Properties predicted by machine learning for materials that may not exist:

[ML-r²SCAN with HSE06 band edges] tetragonal BeZnGe₂As₄ (I4̄, no. 82), strontium dopant on a zinc site (Sr_Zn), at the defect's most favorable μ limit (remark: further charges may be stable): formation energy with Fermi level in mid gap = 3.0 eV
[an ML model of the study of a defect (r²SCAN+rVV10, against HSE06's band edges)] TlLaS2 (R-3m), interstitial H (remark: further charges may be stable): defect's formation energy in mid-gap, under the growth that favours it = 1.5 eV
[an ML model of the study of a defect (r²SCAN+rVV10, against HSE06's band edges)] monoclinic Cs₄RbSiBiAs₂ (P2₁/m, no. 11), barium dopant on a cesium site (Ba_Cs) (remark: further charges may be stable): defect's formation energy in mid-gap, under the growth that favours it = 0.5 eV
[an ML model of the study of a defect (r²SCAN, against HSE06's band edges)] Sc2Se3 (Fddd), interstitial Ca (remark: further charges may be stable): defect's formation energy in mid-gap, under the growth that favours it = -0.4 eV
[ML-r²SCAN+rVV10 with HSE06 band edges] BaLaAuSeS2 (Cmcm), In on La's site, in the growth that favours it most (remark: further charges may be stable): formation energy with Fermi level in mid gap = 0.6 eV
[ML-r²SCAN+rVV10 with HSE06 band edges] monoclinic BaCa₅Te₆ (C2/m, no. 12), copper dopant on a barium site (Cu_Ba), at the defect's most favorable μ limit (remark: further charges may be stable): formation energy with Fermi level in mid gap = 0.6 eV
[ML-r²SCAN+rVV10 with HSE06 band edges] triclinic Nb₂Se₉ (P1̄, no. 2), nitrogen dopant on a selenium site (N_Se), at the defect's most favorable μ limit (remark: further charges may be stable): formation energy with Fermi level in mid gap = 2.8 eV
[ML-r²SCAN with HSE06 band edges] GeS2 (I-42d), H on S's site, in the growth that favours it most (remark: further charges may be stable): formation energy with Fermi level in mid gap = 1.4 eV